Machine-learning estimates, not calculations

estimated r2SCAN+rVV10 predicts that Fm-3m ZrN(100) on Fm-3m LiCl(100) (remark: this method failed a lab check: work of separation) has a work of separation of 0.6 J/m². estimated r2SCAN+rVV10 predicts that NbC (100) [Fm-3m] deposited on ScN (100) [Fm-3m] (remark: this method failed a lab check: work of separation) has a work of separation of 3.3 J/m². estimated r2SCAN+rVV10 predicts that Pnma SnSe(100) on Pm-3m RbHgF3(110) has a work of separation of 0.6 J/m². estimated r2SCAN+rVV10 predicts that Mo3B2 (201) [P4/mbm] deposited on ThGe (100) [Fm-3m] has a work of separation of 2.9 J/m². estimated r2SCAN+rVV10 predicts that Rh (001) deposited on molybdenum disilicide-type WSi2 (001) (remark: this method has passed no lab check, and failed one on pairs that react) has a work of separation of 5.6 J/m². estimated r2SCAN+rVV10 predicts that LaPb3 (110) [Pm-3m] deposited on Nb2Se3 (10-1) [P21/m] has a work of separation of 1 J/m². estimated r2SCAN+rVV10 predicts that Mg3Sb2 (10-11) [P-3m1] deposited on Na2PtO2 (001) [Immm] has a work of separation of 0.9 J/m². estimated r2SCAN+rVV10 gives CuZn(110) on SiO2(101) (α-cristobalite structure) (remark: this method failed a lab check: a work of adhesion's change between two substrates) a work of separation of 0.3 J/m². estimated r2SCAN+rVV10 predicts that Co2FeAl (110) [Fm-3m] deposited on Y2C3 (110) [I-43d] has a work of separation of 2.5 J/m². estimated r2SCAN+rVV10 predicts that TaNi3 (010) [Pmmn] deposited on LaMg (110) [Pm-3m] has a work of separation of 3.6 J/m². estimated r2SCAN+rVV10 gives TiAl3 (001) [I4/mmm] deposited on ScPt3 (110) [Pm-3m] a work of separation of 5 J/m². estimated r2SCAN+rVV10 predicts that La (0001) [P63/mmc] deposited on HfN (100) [Fm-3m] has a work of separation of 2.1 J/m². estimated r2SCAN+rVV10 predicts that Y (0001) deposited on fluorite-type CeO2 (110) (remark: this method failed a lab check: a work of adhesion's change between two substrates) has a work of separation of 3.4 J/m². estimated r2SCAN+rVV10 predicts that Pd2B (010) [Pnnm] deposited on MgF2 (100) [P42/mnm] (remark: this method failed a lab check: work of separation) has a work of separation of 0.7 J/m². estimated r2SCAN+rVV10 predicts that RuAl (110) [Pm-3m] deposited on V2B3 (010) [Cmcm] has a work of separation of 4.9 J/m². estimated r2SCAN+rVV10 predicts that Sn (100) [I41/amd] deposited on SrTl (111) [Pm-3m] has a work of separation of 1.3 J/m².